formula, space group, method, modulus of elasticity in shear [GPa]
monoclinic K3O4Ta, "P2/c, #13", ML-r²SCAN+rVV10, 25.7
rhombohedral GeTeY2, "R-3m, #166", ML-r²SCAN, 42.0
Mn4Ag3Ir3Pt2O18, P-31m, ML-r²SCAN+rVV10, 38.4
triclinic Bi7C3FeN2O2S, "P-1, #2", ML-r²SCAN+rVV10, 16.9
tetragonal MoNb3Ta12, "P4/nmm, #129", ML-r²SCAN, 55
monoclinic Ba4CuN3, "C2/m, #12", ML-r²SCAN, 13.7
tetragonal Ca2GaPt4Si3, "P-4m2, #115", ML-r²SCAN, 34.0
tetragonal Bi2ORu2Si2, "P-4m2, #115", ML-PBEsol, 33.2
monoclinic PbC2O4·2H2O, "C2/c, #15", ML-r²SCAN+rVV10, 14.1
triclinic Ag3Be8C10Ge2Sn4, "P1, #1", ML-r²SCAN, 77
hexagonal TeW, "P63/m, #176", ML-r²SCAN, 11.7
Ru2Sn2AsTe, P4mm, ML-r²SCAN, 64